Estimated by a model fitted to DFT

Within ML-estimated r²SCAN+rVV10, orthorhombic Bi2O2S(110) with an orthorhombic K2Se3(110) overlayer is found to have a separation work of 0.46 J m-2.
orthorhombic AlInN2(010) [wurtzite (10-10)] with a cubic ThN(100) overlayer was studied in ML-estimated r²SCAN+rVV10 (remark: this method failed a lab check: work of separation), where its separation work equals 2.23 J m-2.
P63/mmc Ti3Al(10-10) on P42/mnm GeO2(100) was studied in ML-estimated r²SCAN+rVV10 (remark: this method failed a lab check: work of separation), where its separation work equals 5.41 J m-2.
full-Heusler Co2FeAl(110) with a simple cubic Po(100) overlayer was studied in ML-estimated r²SCAN+rVV10, where its separation work equals 1.74 J m-2.
Within ML-estimated r²SCAN+rVV10, Li3PO4(010) covered by In(101) (remark: this method failed a lab check: a work of adhesion's change between two substrates) is found to have an ideal work of separation (W_sep) of 0.35 J m-2.
Within ML-estimated r²SCAN+rVV10, rhombohedral Y2C(0001) with a hexagonal SrPd5(0001) overlayer is found to have a separation work of 3.86 J m-2.
oP10-CrB4(100) with a cubic MgPd(100) overlayer was studied in ML-estimated r²SCAN+rVV10, where its separation work equals 3.25 J m-2.
trigonal Zr5Te6(10-10) with an orthorhombic Ir3Si4(100) overlayer was studied in ML-estimated r²SCAN+rVV10, where its separation work equals 1.84 J m-2.
orthorhombic Ag5SbS4(010) with an orthorhombic SrZnO2(001) overlayer was studied in ML-estimated r²SCAN+rVV10, where its separation work equals 1.02 J m-2.
Mo5Si3(101) covered by Co(0001) was studied in ML-estimated r²SCAN+rVV10 (remark: this method has passed no lab check, and failed one on pairs that react), where its ideal work of separation (W_sep) equals 4.1 J m-2.
Within ML-estimated r²SCAN+rVV10, Pd(111) on LaGaO3(010) (orthorhombic perovskite structure) (remark: this method failed a lab check: a work of adhesion's change between two substrates) is found to have an ideal work of separation (W_sep) of 1.95 J m-2.
TiN(001) on LiAlO2(100) (γ-LiAlO2 structure) was studied in ML-estimated r²SCAN+rVV10 (remark: this method failed a lab check: a work of adhesion's change between two substrates), where its ideal work of separation (W_sep) equals 0.78 J m-2.
orthorhombic InS(010) with a cubic ZrRu(111) overlayer was studied in ML-estimated r²SCAN+rVV10 (remark: this method failed a lab check: work of separation), where its separation work equals 3.21 J m-2.
Within ML-estimated r²SCAN+rVV10, orthorhombic KCuO2(010) with a tetragonal TlSe(211) overlayer is found to have a separation work of 0.46 J m-2.
Within ML-estimated r²SCAN+rVV10, C-terminated WC(0001) covered by Ce(001) (remark: this method has passed no lab check, and failed one on pairs that react) is found to have an ideal work of separation (W_sep) of 6.13 J m-2.
Within ML-estimated r²SCAN+rVV10, chalcopyrite MgGeP2(001) with a B1 MgO(100) overlayer is found to have a separation work of 0.35 J m-2.
Within ML-estimated r²SCAN+rVV10, bct In(110) with a body-centered cubic Ta(100) overlayer is found to have a separation work of 3.02 J m-2.
Fd-3m ScNi2(111) on C2/c Li3TaO4(001) was studied in ML-estimated r²SCAN+rVV10 (remark: this method failed a lab check: work of separation), where its separation work equals 1.58 J m-2.
Within ML-estimated r²SCAN+rVV10, B1 HoN(100) with a tetragonal K2PtCl4(001) overlayer is found to have a separation work of 0.31 J m-2.
Within ML-estimated r²SCAN+rVV10, tetragonal HgI2(001) with a cubic Tl2PtCl6(100) overlayer is found to have a separation work of 0.15 J m-2.
Within ML-estimated r²SCAN+rVV10, tetragonal Nb5Si3(100) with a hexagonal Re(0001) overlayer is found to have a separation work of 4.59 J m-2.
Within ML-estimated r²SCAN+rVV10, ζ-Fe2N-type W2C(010) with a cubic VH2(110) overlayer is found to have a separation work of 4.23 J m-2.
SrO(001) covered by Al(111) was studied in ML-estimated r²SCAN+rVV10 (remark: this method failed a lab check: a work of adhesion's change between two substrates), where its ideal work of separation (W_sep) equals 0.99 J m-2.
Within ML-estimated r²SCAN+rVV10, In(101) on N-ended Ti3AlN(001) (antiperovskite structure) (remark: this method has passed no lab check, and failed one on pairs that react) is found to have an ideal work of separation (W_sep) of 1.81 J m-2.